Rough figures, taken from calculations and perturbed at random

Task: estimate the approximate r2SCAN result for N_O + V_O complex, q = +1 in α-quartz SiO2 (remark: r2SCAN's barrier changed by -0.33 eV from the smaller supercell to the larger, so it may not be converged in the cell's size; In r2SCAN a form with the empty site further from the guest, or the host further rearranged, lies up to 1.1 eV below the lowest compact form; The r2SCAN search in 72 sites also met a path whose top is at only about 3.4 eV).
Answer: energy barrier for diffusion (excluding formation) (in all three dimensions) 3.94 eV

Task: estimate the approximate HSE06 result for interstitially diffusing Ti [+4] in ZrSiO4 (I41/amd) (zircon-type) (remark: In r2SCAN a form with the displaced host atom further from the guest, or the host further rearranged, lies up to 0.6 eV below the lowest compact form).
Answer: migration barrier (along [0 0 1]) 0.85 eV

Q: What does approximate r2SCAN give for the interstitial W atom carrying total charge +4 in anatase TiO2?
A: The diffusion barrier (in all three dimensions) is 2.32 eV.

Task: estimate the approximate r2SCAN result for zinc migration by the interstitial mechanism in C (Fd-3m) (diamond-cubic, charge 0) (remark: At the lowest form the closed shell isn't the lowest electronic state; In r2SCAN, at the lowest form, the triplet lies only -0.04 eV from the closed shell before it relaxes, and no path was calculated in it).
Answer: migration barrier (along [1 0 -1]) 2.23 eV

Task: estimate the approximate r2SCAN result for migration of interstitial Co in InGaZnO4 (P2/m) (ordered crystalline, charge +2, unpaired electrons: 3).
Answer: diffusion barrier (along [0 1 0]) 0.65 eV